These calculated values have been blurred a little, so none is exact.

For the hole barrier from the lower sheet into the upper for the CdI2/GaS vdW heterojunction (remark: this method failed a lab check: barrier for holes), the approximate r2SCAN+rVV10 with HSE06 band edges value is about -0.56 eV.
Approximate HSE06 with spin–orbit coupling electron barrier from the first layer into the second for In0.875Ga0.125As/InAs0.375P0.625 on AlAs0.4375Sb0.5625(001): about 0.2 eV.
The approximate r2SCAN+rVV10 data give the work of separation for I4/mcm CuAl2(101) on Pna21 MgSiN2(100) (remark: this method failed a lab check: work of separation) as 1.82 J/m².
Within the approximate r2SCAN approximation, the migration barrier (along [0 0 1]) for Ar interstitial migration in ordered Hf0.5Zr0.5O2 (No. 7, ordered ferroelectric, q = 0) (remark: r2SCAN's barrier changed by -0.35 eV from the smaller supercell to the larger, so it may not be converged in the cell's size) takes the value 1.28 eV.
We consider Ca on Ga's site next to a vacancy of Ga in wurtzite GaN (P63mc) (remark: the host may rearrange around Ca_Ga–v_Ga(-1); Ca_Ga–v_Ga can rearrange into a lower defect), for which the approximate r2SCAN transition level above valence band (-1/-3) is about 1.46 eV.
According to approximate HSE06, the top of the highest hop in which the guest moves for diffusion of the Sc_Zn-V_Zn complex in ZnSe (q = -1) equals about 0.4 eV.
[approximate r2SCAN] The segregation energy (from the interior of Al0.25Ga0.75As) for Al0.25Ga0.75As on (001) GaAs with O substitution for As at the interface (0.78×10¹⁴/cm²) is about -0.09 eV.
Within the approximate r2SCAN approximation, the migration barrier (along [0 0 1]) for N interstitial migration in Ru takes the value about 1.2 eV.
This section concerns Ag interstitial migration in SiO2 (No. 154, α-quartz, q = +1), whose upper bound on the migration barrier (in all three dimensions) in approximate r2SCAN is 0.82 eV.
Our approximate r2SCAN estimate of the activation energy of diffusion for diffusion of the Zn_Rh-V_Rh complex in Rh is about 3.99 eV.
We report the approximate r2SCAN (Ansatz, on VASP's structure) segregation energy from the bulk for sulfur incorporated interstitially in an amorphous Ti0.62(Si,Ge)0.38 film contacting Si0.5Ge0.5 (site 1 of sample 4, with 4 titanium, 2 germanium and 1 silicon neighbors) as -2.24 eV.
We report the approximate r2SCAN lowest energy found relative to the nearest pair (charge +2, 3.91 Å apart) for a substitutional O impurity at the N site neighboring a substitutional P impurity at the Si site in β-Si3N4 as -0.80 eV.
With the approximate r2SCAN functional, the segregation energy per defect for a Σ13(320) boundary in rhodium with sulfur occupying interstice 1 and with silicon and phosphorus replacing the host atoms at the loose and tight sites respectively works out to about -1.0 eV.
